According to ML-r2SCAN shifted to the HSE06 gap, Na2USeO7 in Ama2 has a refractive index n_c at 589 nm of 1.87. According to ML-r2SCAN+rVV10 shifted to the HSE06 gap, LuPo2Bi3SeS3 in R3m has a refractive index n_c at 589 nm of 4.51. According to ML-r2SCAN+rVV10 shifted to the HSE06 gap, Hf7ZrV2ZnO22 in I-4m2, no. 119 has a refractive index n_c at 589 nm of 2.21. According to ML-r2SCAN shifted to the HSE06 gap, Gd(SH)3 in P6_3/m, no. 176 has a refractive index n_c at 589 nm of 2.22. At the ML-r2SCAN shifted to the HSE06 gap+SOC level, Cs3Cl2Br in P-3m1 shows a refractive index n_c at 589 nm of 1.61. According to ML-r2SCAN shifted to the HSE06 gap, LiLaSiO4 in Pbcn has a refractive index n_c at 589 nm of 1.80. At the ML-r2SCAN+rVV10 shifted to the HSE06 gap level, Rb2ReI2Br4 in I4/mmm, no. 139 shows a refractive index n_c at 589 nm of 2.33. According to ML-r2SCAN+rVV10 shifted to the HSE06 gap, AgGaSe2 (silver selenogallate) in Pnma, no. 62 has a refractive index n_c at 589 nm of 3.00. According to ML-r2SCAN+U shifted to the HSE06 gap, CsUTeO6 in Imma, no. 74 has a refractive index n_c at 589 nm of 1.94. At the ML-r2SCAN+U+rVV10 shifted to the HSE06 gap level, LiTlMnBr4 in I-4 shows a refractive index n_c at 589 nm of 1.92. At the ML-r2SCAN shifted to the HSE06 gap level, RbTaO3 in P4/mbm shows a refractive index n_c at 589 nm of 2.23. At the ML-r2SCAN shifted to the HSE06 gap level, NdCu3S3 in P-31m, no. 162 shows a refractive index n_c at 589 nm of 3.30. According to ML-r2SCAN+U shifted to the HSE06 gap, Ag5AuF8 in I-4, no. 82 has a refractive index n_c at 589 nm of 2.10. At the ML-r2SCAN+rVV10 shifted to the HSE06 gap level, Cs3Rb2KAs2 in P3m1, no. 156 shows a refractive index n_c at 589 nm of 2.60. According to ML-r2SCAN+rVV10 shifted to the HSE06 gap, TlBa2I5 in I4/mcm, no. 140 has a refractive index n_c at 589 nm of 2.22. At the ML-r2SCAN shifted to the HSE06 gap level, TlSnRhF6 in P312 shows a refractive index n_c at 589 nm of 1.71.